Calculated results with some random noise added

Compound; Space group; System; Theory; Remark; Result
β-trisilicon tetranitride; #176; O-Al pair (ON–AlSi); approximate DFT-HSE06; the host may rearrange around Al_Si–O_N(-2); charge-state transition level (2−/0) under the CBM 1.26 eV
rutile germanium(IV) oxide; -; vacancy-Si pair (VGe–SiGe); approximate DFT-HSE06; Si_Ge–v_Ge can rearrange into a lower defect; charge-state transition level (3−/2−) under the CBM 2.17 eV
HfO2 (hafnium(IV) oxide); #29; O-Ti pair (O_i–Ti_Hf); approximate DFT-HSE06; Ti_Hf–O_i(-6) may not be converged; charge-state transition level (6−/4−) under the CBM -0.31 eV
GaAs (gallium monoarsenide); -; N-As pair (NAs–AsGa); approximate DFT-HSE06; at or just beyond a band edge in HSE06; charge-state transition level (0/+) under the CBM 1.48 eV
rutile tin(IV) oxide; #136; Zn-Zn pair (ZnSn–ZnSn); approximate DFT-HSE06; "the host may rearrange around Zn_Sn–Zn_Sn(0); the host may rearrange around Zn_Sn–Zn_Sn(-1)"; charge-state transition level (−/0) under the CBM 1.59 eV
cubic scandium sesquioxide; -; vacancy-Al pair (VO–AlSc); approximate DFT-HSE06; at or just beyond a band edge in HSE06; charge-state transition level (2−/−) under the CBM 0.02 eV
C-type yttrium sesquioxide; -; N-Al pair (NO–AlY); approximate DFT-HSE06; -; charge-state transition level (2+/3+) under the CBM 3.69 eV
sapphire (aluminum(III) oxide); -; substitutional C impurity at the O site (CO); approximate DFT-HSE06; -; charge-state transition level (−/0) under the CBM 4.41 eV
Ge (germanium); -; N-Al pair (NGe–AlGe); approximate DFT-HSE06; -; charge-state transition level (2−/0) under the CBM 0.37 eV
hexagonal La2O3; P-3m1; interstitial H; approximate DFT-HSE06; -; charge-state transition level (−/+) under the CBM 1.89 eV